Neural-network predictions for possibly hypothetical materials (not simulated directly)

monoclinic Ca5Nb5O17 (space group #8) was studied in ML-DFT (r2SCAN), where its bulk modulus equals 138 GPa.
Within ML-r2SCAN+rVV10, amorphous As56S44 (remark: a learned potential made the glass) is found to have a Young's modulus of 17 GPa.
BaMnTi2O6 (space group Pc) was studied in ML-hybrid DFT (HSE06), where its estimated band gap equals 2.9 eV.
Within an ML model of the study of adsorption in HSE06+D4 (starting from r2SCAN's structures), the (11-2) surface of Sc3Zn6Ga2Ag6Pt3 (space group P-1) is found to have an adsorption energy of S by HSE06+D4 of -2.3 eV.
Within an ML model of a learned potential, amorphous As34Si12Se54 is found to have a density of 3.8 g/cm³.
a-SiO2/(Ca,Gd)Ox/a-HfO2 (Ca:Gd = 50:50 in the interlayer) was studied in ML-DFT (r2SCAN) (remark: a learned potential made the glass; this method failed a lab check; the HfO2 is largely crystalline), where its threshold shift equals -0.69 V.
tetragonal La2Pd5Sn2 (space group #123) was studied in ML-DFT (r2SCAN), where its formation energy equals -0.8 eV per atom.
rhombohedral BeSn5As4 (space group #166) was studied in ML-hybrid DFT (HSE06), where its estimated band gap equals 0.0 eV.
Within ML-DFT (r2SCAN), the tin–phosphorus anti-site defect pair in trigonal SnP3O9 (space group #149) (charge: 0) is found to have an energy to exchange two nearby atoms of 2.7 eV.
Within ML-DFT (r2SCAN), amorphous Ir83C9O5Cu3 (density 2.350 g/cm³) (remark: a learned potential made the glass) is found to have a static dielectric constant of 17.
amorphous Hf0.88Ti0.12O1.45N0.36 was studied in ML-r2SCAN+rVV10 (remark: a learned potential made the glass), where its formation energy equals -3.3 eV/atom.
the monoclinic K6Mg2ZnTe4S2O24(010) surface (space group #11) was studied in ML-DFT (r2SCAN), where its ionization energy equals 5.7 eV.
Within ML-r2SCAN+rVV10, the TaN(100)/single-layer Sb2Te3 contact is found to have a unrelaxed work of separation of 1.9 J/m².
Hf_i in triclinic HfPbO4 (space group #2) was studied in ML-hybrid DFT (HSE06) (remark: further charges may be stable), where its transition level above valence band (+1/0) equals 2.4 eV.
orthorhombic Cs2Sb3 (space group #71) was studied in ML-DFT (r2SCAN), where its estimated band gap equals 0.0 eV.
Within ML-DFT (r2SCAN), trigonal Mg2Sc4Zn3In (space group #156) is found to have a plasma frequency of 2.6 eV.
Cu3Al(001) (Pmmn) deposited on As2Se3(010) (P2_1/c) was studied in ML-r2SCAN+rVV10 (remark: this method failed a lab check), where its work of separation equals 0.9 J/m².
The rhenium–platinum anti-site defect pair in hexagonal RePt (space group #194) (charge: 0) was studied in ML-DFT (r2SCAN), where its energy to exchange two nearby atoms equals 0.9 eV.
orthorhombic Ra2Pb (space group #62) was studied in ML-hybrid DFT (HSE06), where its estimated band gap equals 0.2 eV.
Within ML-r2SCAN+rVV10, amorphous Co60Hf31Al9 oxide (remark: a learned potential made the glass) is found to have a formation energy of -2.6 eV/atom.
Within ML-DFT (r2SCAN), the (0001) surface of Be3CO (space group R-3) is found to have a surface energy of 0.9 J/m².
amorphous HfO2-Y2O3-Ta2O5 (molar ratio 85.1:12.1:2.9) was studied in ML-r2SCAN with HSE06's shift (remark: a learned potential made the glass; this method failed a lab check), where its estimated Tauc gap equals 5.3 eV.
Within ML-r2SCAN+rVV10, the V2O5 bilayer (remark: this method failed a lab check) is found to have a work of separation of 0.43 J/m².
Fm-3m KF(100) on P42/nmc HfO2(001), fit 2 was studied in ML-r2SCAN+rVV10 with HSE06 band edges, where its valence offset (film less substrate) equals -0.2 eV.